Predictions of a model fitted to DFT for materials that may not exist

According to ML-r²SCAN, Gd8ZnSi12Pt3 [#8] has a lowest unscreened intraband plasma energy over electric-field directions of 1.77 eV.
At the ML-r²SCAN level, LiTa3O8 [P21/c] shows a widest phononic band gap of 49 cm^-1.
According to ML-r²SCAN, PbScCuSe3 [Pnma] has an elastic stiffness C13 of 36 GPa.
At the ML-r²SCAN level, NaGe3B6 [#65] shows an elastic stiffness C11 of 275 GPa.
At the ML-r²SCAN level, Nb4P2IrSe [#47] shows an interband imaginary permittivity ε″ at 1 eV of 38.1.
According to ML-r²SCAN, MnPd4Bi [#12] has a lowest unscreened intraband plasma energy over electric-field directions of 3.86 eV.
According to ML-r²SCAN, PdCu7 [Fm-3m] has an interband imaginary permittivity ε″ at 1 eV of 27.7.
According to ML-r²SCAN, Tc2GaAlGe2 [#99] has a theoretical density of 8.39 g/cc.